Machine-learning estimates for real and hypothetical materials (not simulated directly):

When BaPtAl9 in P63/mmc is calculated with ML-r2SCAN+rVV10, the imaginary dielectric function ε_2 (interband only) at 1.5 eV is 43. When AcIr3Zn2 intermetallic in P6/mmm is calculated with ML-DFT (r2SCAN), the imaginary dielectric function ε_2 (interband only) at 1.5 eV is 33. When ScTiMnFe intermetallic in F-43m is calculated with ML-DFT (r2SCAN), the imaginary dielectric function ε_2 (interband only) at 1.5 eV is 16. When AuMg2Ni3 intermetallic in P6/mmm is calculated with ML-DFT (r2SCAN), the imaginary dielectric function ε_2 (interband only) at 1.5 eV is 22. We ran ML-DFT (r2SCAN) on YNiPdSn in F-43m and found that its imaginary dielectric function ε_2 (interband only) at 1.5 eV is 22. We ran ML-r2SCAN+rVV10 on strontium magnesium nitride (SrMgN) in R3m and found that its imaginary dielectric function ε_2 (interband only) at 1.5 eV is 1.4. When In6Al intermetallic in C2/m is calculated with ML-DFT (r2SCAN), the imaginary dielectric function ε_2 (interband only) at 1.5 eV is 33. When Nb2Se in P4/nmm is calculated with ML-r2SCAN+rVV10, the imaginary dielectric function ε_2 (interband only) at 1.5 eV is 27. We ran ML-DFT (r2SCAN) on manganese platinum sulfide (Mn2Pt3S6) in R-3m and found that its imaginary dielectric function ε_2 (interband only) at 1.5 eV is 10. We ran ML-DFT (r2SCAN) on zinc iron silver germanide (Zn2Fe9Ag5Ge3) in P4/mmm and found that its imaginary dielectric function ε_2 (interband only) at 1.5 eV is 22. We ran ML-DFT (r2SCAN) on Ti10Zn9Fe3Cu2 intermetallic in C2 and found that its imaginary dielectric function ε_2 (interband only) at 1.5 eV is 28. When Al4Nb5Ir2 intermetallic in C2/m is calculated with ML-DFT (r2SCAN), the imaginary dielectric function ε_2 (interband only) at 1.5 eV is 33. When strontium yttrium niobium boride (Sr2YNb5B2) in P4/mbm is calculated with ML-DFT (r2SCAN), the imaginary dielectric function ε_2 (interband only) at 1.5 eV is 24. When Ru7Ga3B2 in Cmmm is calculated with ML-DFT (r2SCAN), the imaginary dielectric function ε_2 (interband only) at 1.5 eV is 31. We ran ML-DFT (r2SCAN) on Cs2Sm4Ta2Se9 in Fd-3m and found that its imaginary dielectric function ε_2 (interband only) at 1.5 eV is 2.4. When Y8Hf3TiSi12 in P4/nmm is calculated with ML-DFT (r2SCAN), the imaginary dielectric function ε_2 (interband only) at 1.5 eV is 21. We ran ML-DFT (r2SCAN) on NbZnRuTa in Pmmm and found that its imaginary dielectric function ε_2 (interband only) at 1.5 eV is 32. When Y2Zn6Sn3 intermetallic in P-62m is calculated with ML-DFT (r2SCAN), the imaginary dielectric function ε_2 (interband only) at 1.5 eV is 38. When Sc2InAl2 intermetallic in Cmmm is calculated with ML-DFT (r2SCAN), the imaginary dielectric function ε_2 (interband only) at 1.5 eV is 25. We ran ML-DFT (r2SCAN) on Co3Pt intermetallic in I4/mmm and found that its imaginary dielectric function ε_2 (interband only) at 1.5 eV is 30. We ran ML-DFT (r2SCAN) on lanthanum zinc gallium germanide (La2Zn3Ga4Ge) in P-4m2 and found that its imaginary dielectric function ε_2 (interband only) at 1.5 eV is 34. We ran ML-DFT (r2SCAN) on Y2CuAl3 in Fmmm and found that its imaginary dielectric function ε_2 (interband only) at 1.5 eV is 18. We ran ML-DFT (r2SCAN) on TaPt8Al2 intermetallic in C2/m and found that its imaginary dielectric function ε_2 (interband only) at 1.5 eV is 30. When VRuRhGa in P4mm is calculated with ML-DFT (r2SCAN), the imaginary dielectric function ε_2 (interband only) at 1.5 eV is 26.